These calculated values have been blurred a little, so none is exact.

For reference, the approximate HSE06 + spin-orbit coupling hole barrier from the first layer into the second for the ZnTe$_{0.4375}$Se$_{0.5625}$/Mg$_{0.8125}$Zn$_{0.1875}$Se heterojunction on a (001) InP substrate is 1.4 eV.
Property: transition level above valence band (+3/+1); system: Mg on Ga's site next to N on O's site in β-Ga2O3 (C2/m) (remark: Mg_Ga–N_O(+1) is lower with its parts further apart; Mg_Ga–N_O(+1) has rearranged away from the named sites; the host may rearrange around Mg_Ga–N_O(+1)); approximate PBE0 value: about 2.14 eV.
Approximate r2SCAN+rVV10 with HSE06 band edges predicts the valence offset (film less substrate) for the K$_{3}$OI(100) (Pm$\bar{3}$m)/YN(100) (Fm$\bar{3}$m) interface to be -0.92 eV.
What does approximate r²SCAN give for the segregation energy (from the interior of AlAs) of the Cd-on-Al or Cd-on-Ga substitutional defect at the interface of AlAs on (001) GaAs (0.78×10¹⁴ per cm²)? about -0.12 eV.
For the AlWO$_{4}$(20$\bar{1}$) (C2/m)/MoS$_{2}$(0001) (P6$_{3}$/mmc) interface, we find the approximate r2SCAN+rVV10 with HSE06 band edges conduction offset (film less substrate) to be -0.93 eV.
For the free energy of segregation to grain boundaries for strontium in gold at 600 K, the approximate r²SCAN value is about -1.05 eV.
Entry for the $\mathrm{S_{O}}$–$\mathrm{H_{i}}$ center in monoclinic Ga$_{2}$O$_{3}$: approximate r²SCAN binding energy (positive if they attract) (S_O(+2) + H_i(+1) → S_O–H_i(+3)) = about -1.11 eV.
Result for the $\mathrm{La_{Hf}}$–$\mathrm{Sr_{Hf}}$ center in ordered Hf$_{0.5}$Zr$_{0.5}$O$_{2}$ (#7, an ordered alloy) (remark: the host may rearrange around La_Hf–Sr_Hf(+1)), approximate HSE level, transition level below conduction band (+1/0): 5.2 eV.
The predicted binding energy (positive if they attract) (F_O(+1) + v_Sc(0) → F_O–v_Sc(+1)) for F on O's site next to a vacancy of Sc in cubic Sc2O3 (Ia-3) (remark: the host may rearrange around F_O–v_Sc(+1)), using approximate r²SCAN, is about 0.92 eV.
The conduction offset (film less substrate) for the Sc$_{2}$Si$_{2}$O$_{7}$(110) (C2/m)/C(111) (Fd$\bar{3}$m) interface, according to approximate r2SCAN+rVV10 with HSE06 band edges, is -2.6 eV.
Based on approximate r²SCAN, the transition level above valence band (0/-2) for the $\mathrm{Si_{Hf}}$–$\mathrm{O_{i}}$ center in ordered Hf$_{0.5}$Zr$_{0.5}$O$_{2}$ (#7, an ordered alloy) is estimated at 1.66 eV.
The table lists the approximate r²SCAN vacancy formation energy for Cu migration by the vacancy mechanism in Nb (Im-3m, bcc, on Nb's site, paired with a vacancy of Nb) as 2.63 eV.
When C substituting for Ge at the interface between GaAs and the Ge(001) substrate (1.55×10¹⁴ per cm²) is treated with approximate r²SCAN, the segregation energy (from the interior of Ge) is -0.33 eV.
At the approximate HSE level, the binding energy (positive if they attract) (between neutral defects) for the $\mathrm{Be_{Si}}$–$\mathrm{S_{C}}$ center in 4H-SiC is about 7.42 eV.
Property: metastable transition level above valence band (-1/-2); system: Y on Hf's site next to interstitial H in HfSiO4 (I41/amd); approximate r²SCAN value: about 3.1 eV.
What does approximate r2SCAN with HSE06 band edges give for the electron barrier of ScB$_{12}$ deposited on ZnS(001) (remark: this method failed its lab check)? about 0.99 eV.
Evaluating the transition level below conduction band (0/-1) for the $\mathrm{Be_{B}}$–$\mathrm{O_{N}}$ center in h-BN (remark: at or just beyond a band edge in HSE06) with approximate HSE gives -0.65 eV.
